# Surrogate-model predictions for possibly hypothetical materials (not calculations)

ML-r2SCAN run on Si8PtRh (10-10) surface (P-3m1) finished: E_vac − E_F = 4.78 eV
ML-HSE06 run on NaCu(SeO4)F (C2/c) finished: clamped-ion dielectric permittivity ε(∞) = 2.75
ML-r2SCAN+rVV10 run on amorphous Nb48P19Ga19Sb14 oxide (remark: a learned potential made the glass) finished: elastic modulus = 64 GPa
ML-r2SCAN run on MoP2S (P-1) finished: predicted energy gap = 0.04 eV
ML-r2SCAN+rVV10 run on ML SnSe2 on a Cu(100) electrode finished: work of adhesion W_adh for rigid separation = 3.07 J/m^2
ML-r2SCAN run on RhNb6Zr (Cmcm) finished: free-carrier plasma frequency = 5.02 eV
ML-r2SCAN run on SrLaZn2Si2 (P-3m1) finished: free-carrier plasma frequency = 2.78 eV
ML-HSE06 run on amorphous Si0.67Al0.33O1.02N0.55 (remark: a learned potential made the glass) finished: predicted band gap including tail states = 4.61 eV
ML-r2SCAN+rVV10 run on Cs3Ta3AlTePb3Se12 (P-1) finished: predicted energy gap = 0.65 eV
ML-r2SCAN, from the Fermi surface run on Co3Nb (Im-3) finished: mean plasma frequency = 3.02 eV
ML-HSE06+D3 run on CuTl3SSe (I2_13) finished: predicted energy gap = 0.93 eV
ML-r2SCAN+rVV10 with HSE06 band edges run on cubic BaSe(100)/rhombohedral KBrO3(11-20) heterostructure finished: valence band offset ΔE_v (positive if lower in KBrO3) = 2.63 eV